Machine-learning estimates, not calculations

4H SiC(11-20) on perovskite YScO3(110) was studied in ML-r2SCAN+rVV10, where its work per unit area to separate the interface into two free surfaces equals 2.86 J/m^2. Cu3Au-type PaIr3(110) on cubic TiPtGe(110) was studied in ML-r2SCAN+rVV10 (remark: this method failed a lab check: work of separation), where its work per unit area to separate the interface into two free surfaces equals 4.57 J/m^2. Immm Nb3B4(001) on Pm-3m Ba3SnO(111) was studied in ML-r2SCAN+rVV10, where its work per unit area to separate the interface into two free surfaces equals 1.92 J/m^2. Within ML-r2SCAN+rVV10, Im-3m Fe(100) on F-43m ZnSe(100) (remark: this method failed a lab check: work of separation) is found to have a work per unit area to separate the interface into two free surfaces of 1.56 J/m^2. orthorhombic HfSi2(021) on fcc Co(110) was studied in ML-r2SCAN+rVV10, where its work per unit area to separate the interface into two free surfaces equals 4.31 J/m^2. hexagonal Nb4AlC3(0001) on C15 YPt2(110) was studied in ML-r2SCAN+rVV10, where its work per unit area to separate the interface into two free surfaces equals 4.16 J/m^2. orthorhombic InSbS3(001) on rhombohedral KNdTe2(0001) was studied in ML-r2SCAN+rVV10, where its work per unit area to separate the interface into two free surfaces equals 0.46 J/m^2. Within ML-r2SCAN+rVV10, monoclinic Lu2WO6(101) on tetragonal HfO2(001) is found to have a work per unit area to separate the interface into two free surfaces of 1.9 J/m^2. A15 Nb3Au(110) on orthorhombic SrHfO3(001) was studied in ML-r2SCAN+rVV10 (remark: this method failed a lab check: work of separation), where its work per unit area to separate the interface into two free surfaces equals 2.26 J/m^2. cubic YZn(100) on fluorite-type NiSi2(110) was studied in ML-r2SCAN+rVV10, where its work per unit area to separate the interface into two free surfaces equals 2.99 J/m^2. trigonal CaMg2N2(0001) on rhombohedral ZnPdF6(0001) was studied in ML-r2SCAN+rVV10, where its work per unit area to separate the interface into two free surfaces equals 3.1 J/m^2. Within ML-r2SCAN+rVV10, cubic Ir(111) on tetragonal Nb3Si2(110) is found to have a work per unit area to separate the interface into two free surfaces of 5.66 J/m^2. Within ML-r2SCAN+rVV10, Fm-3m AcH2(111) on P63/mcm Zr5Al3C(0001) is found to have a work per unit area to separate the interface into two free surfaces of 1.81 J/m^2. Within ML-r2SCAN+rVV10, P6/mmm VB2(10-11) on Cmcm HfGe2(010) is found to have a work per unit area to separate the interface into two free surfaces of 3.16 J/m^2. Within ML-r2SCAN+rVV10, hexagonal Mo2GaC(0001) on orthorhombic Sr2PdO3(001) (remark: this method failed a lab check: work of separation) is found to have a work per unit area to separate the interface into two free surfaces of 1.74 J/m^2. hexagonal GaN(10-10) on rhombohedral AgScO2(11-20) was studied in ML-r2SCAN+rVV10, where its work per unit area to separate the interface into two free surfaces equals 2.02 J/m^2. Within ML-r2SCAN+rVV10, Ga(010) in contact with ReB2(11−20) (remark: this method has passed no lab check, and failed one on pairs that react) is found to have a reversible work per unit area to separate the interface into two free surfaces of 3.13 J/m^2. L12 Ni3Si(111) on tetragonal MoSi2(101) was studied in ML-r2SCAN+rVV10, where its work per unit area to separate the interface into two free surfaces equals 4.09 J/m^2. P6/mmm Li3N(11-20) on I-42m Ag2ZnSnS4(110) was studied in ML-r2SCAN+rVV10, where its work per unit area to separate the interface into two free surfaces equals 1.44 J/m^2. orthorhombic ScGe(001) on orthorhombic Ti9Se2(010) was studied in ML-r2SCAN+rVV10, where its work per unit area to separate the interface into two free surfaces equals 1.82 J/m^2. Within ML-r2SCAN+rVV10, tetragonal K2MgH4(001) on tetragonal BaSrTi2O6(100) [perovskite (110)] is found to have a work per unit area to separate the interface into two free surfaces of 0.43 J/m^2. hexagonal Sc5Ge3(10-10) on B2 TiTc(111) was studied in ML-r2SCAN+rVV10, where its work per unit area to separate the interface into two free surfaces equals 3.89 J/m^2. P63/mmc Ti(10-10) on R-3m RbTbS2(10-14) was studied in ML-r2SCAN+rVV10 (remark: this method failed a lab check: work of separation), where its work per unit area to separate the interface into two free surfaces equals 1.76 J/m^2. Within ML-r2SCAN+rVV10, tetragonal Fe2B(001) on spinel ZnAl2S4(100) (remark: this method failed a lab check: work of separation) is found to have a work per unit area to separate the interface into two free surfaces of 2.21 J/m^2. Within ML-r2SCAN+rVV10, hexagonal Pt2B(0001) on hexagonal WN(10-12) is found to have a work per unit area to separate the interface into two free surfaces of 4.38 J/m^2. antifluorite Ir2P(110) on C15 YNi2(110) was studied in ML-r2SCAN+rVV10, where its work per unit area to separate the interface into two free surfaces equals 4.31 J/m^2. Within ML-r2SCAN+rVV10, hexagonal WC(10-11) on rhombohedral SmSI(0001) (remark: this method failed a lab check: work of separation) is found to have a work per unit area to separate the interface into two free surfaces of 0.75 J/m^2. Within ML-r2SCAN+rVV10, Fm-3m LiBr(110) on P4/nmm LiOH(001) is found to have a work per unit area to separate the interface into two free surfaces of 0.2 J/m^2. cubic TiIr3(111) on wurtzite-derived Zn2PN3(100) was studied in ML-r2SCAN+rVV10 (remark: this method failed a lab check: work of separation), where its work per unit area to separate the interface into two free surfaces equals 2.32 J/m^2. cubic Ir(111) on fluorite-type PtIn2(111) was studied in ML-r2SCAN+rVV10, where its work per unit area to separate the interface into two free surfaces equals 2.79 J/m^2. Within ML-r2SCAN+rVV10, hexagonal Co(0001) on tetragonal BaWO4(101) (remark: this method failed a lab check: work of separation) is found to have a work per unit area to separate the interface into two free surfaces of 0.5 J/m^2. Within ML-r2SCAN+rVV10, rhombohedral BiI3(0001) on trigonal Sm2O2S(0001) is found to have a work per unit area to separate the interface into two free surfaces of 0.34 J/m^2.